B2Te5Se3 glass was studied in ML-r2SCAN with HSE06's shift (remark: a learned potential made the glass; this method failed a lab check), where its predicted Tauc gap equals 0.95 eV. Within ML-r²SCAN, the (03-32) PbGe2O6 surface (space group P321) is found to have a surface energy of 1.18 J/m2. Within ML-HSE06+D3, TiYS6 (space group Pm) is found to have a formation energy of -1.28 eV/atom. Within ML-r2SCAN+rVV10 with HSE06 band edges, the hexagonal CdS (11-20)/orthorhombic Rb2PtS2 (001) interface is found to have a valence offset (film less substrate) of -2.16 eV. rock-salt ThSe (100)/cubic TiCoSb (110) was studied in ML-r2SCAN+rVV10 with HSE06 band edges (remark: this method failed a lab check), where its electron barrier equals 0.65 eV. Within ML-r²SCAN, CaMg3GeSi (space group P-6m2) is found to have a plasma frequency of 1.27 eV. ScSb (space group Fm-3m) was studied in ML-r²SCAN, where its shear modulus equals 41.8 GPa. the a-SiO2/a-HfO2 interface with Hg–W oxide interlayer (cation ratio 50:50) was studied in ML-r²SCAN (remark: a learned potential made the glass; this method failed a lab check; the HfO2 is largely crystalline), where its threshold shift equals -0.659 V. a Ca (111) coating on corundum-type In2O3 (01−12) was studied in ML-r2SCAN+rVV10 (remark: this method failed a lab check), where its work of separation equals 2.97 J/m². Within ML-r2SCAN+rVV10, a film of tetragonal LuPO4 (100) on tetragonal Ba2ZrO4 (001) (remark: this method failed a lab check) is found to have a work of separation of 0.87 J/m². Within ML-r²SCAN, the (20-21) In3Th surface (space group P6_3/mmc) is found to have a surface energy of 0.87 J/m2. Ag3Ga6ZnY15Li3Te12 (space group P3m1) was studied in ML-r2SCAN+rVV10, where its plasma frequency equals 1.49 eV. Within ML-r2SCAN with hybrid band edges, the 4H-SiC/a-Zn0.9Pr0.1O1.05 interface (remark: a learned potential made the glass; this method failed a lab check; 4f levels left out) is found to have an electron barrier of -1.72 eV. MoAg2InZn2Ta2 (space group F-43m) was studied in ML-r²SCAN, where its predicted band gap equals 0.00 eV. the (111) ThSrCs2Se4 surface (space group P4/mmm) was studied in ML-r2SCAN+rVV10, where its ionization potential equals 4.23 eV. the (01-1) PdNi2Co2Nb2Mg2 surface (space group P-1) was studied in ML-r²SCAN, where its work function equals 4.20 eV. Within ML-r2SCAN+rVV10, the (100) GaTlTe2 surface (space group P4_12_12) is found to have an ionization potential of 5.32 eV. Rh5In3O12 (space group R3m) was studied in ML-HSE06, where its predicted band gap equals 1.96 eV. HfRb2Cl6 (space group Fm-3m) (temperature: 300 K) was studied in ML-r2SCAN+rVV10, where its isotopically pure lattice thermal conductivity equals 0.57 W/(m K). ML WSSe (Se side down) on a Ti3C2Cl2 electrode was studied in ML-r2SCAN+rVV10, where its unrelaxed work of separation equals 0.29 J/m². Sr2NF (space group P2_1) was studied in ML-HSE06, where its electronic permittivity equals 4.01. Within ML-r2SCAN+rVV10 with HSE06 band edges, C40 NbGe2 (0001)/rhombohedral YOF (0001) (remark: this method failed a lab check) is found to have an electron barrier of 2.60 eV. Within ML-HSE06 + SOC, Cd0.25Mg0.75S/Ge0.96875Sn0.03125 on GaAs(001) (remark: this method failed a lab check) is found to have an electron barrier from the first layer into the second of -0.22 eV. Within ML-r²SCAN, the (001) Bi2SrO4 surface (space group Pnma) (from the bulk band edges) is found to have an ionization potential of 5.11 eV. the (120) YLiSr3RaP4 surface (space group P222_1) (from the bulk band edges) was studied in ML-r2SCAN+rVV10, where its ionization potential equals 3.11 eV. Within ML-r2SCAN+rVV10, SiSeS glass (atomic ratio Si:Se:S = 41:29:30) (remark: a learned potential made the glass) is found to have a Young's modulus of 19.2 GPa. Within ML-r2SCAN+rVV10, HoOI (space group Pmmn) (temperature: 300 K) is found to have an isotopically pure lattice thermal conductivity of 4.2 W/(m K). ordered SnTe0.2S0.8 (space group Cmc2_1) was studied in ML-r²SCAN, where its mean lattice thermal conductivity with one isotope of each element at 300 K by the Boltzmann equation in r2SCAN equals 1.26 W/(m K). the trigonal SiO2 (10-10)/layered LiNbO2 (0001) interface was studied in ML-r2SCAN+rVV10 with HSE06 band edges, where its valence offset (film less substrate) equals -4.96 eV. the (100) Sc2In2CdS6 surface (space group C2/m) (from the bulk band edges) was studied in ML-HSE06, where its ionization potential equals 5.36 eV. Within an ML model of a dielectric-dependent hybrid + SOC, the junction between β-Al1.25In0.25Ga0.5O3 and β-AlGa0.75In0.25O3 on a (010) β-Ga2O3 substrate (remark: this method failed a lab check) is found to have a hole barrier from the first layer into the second of -0.06 eV. Hg3H2Cl4 (space group I4mm) was studied in ML-r2SCANh, where its static dielectric constant equals 13.6.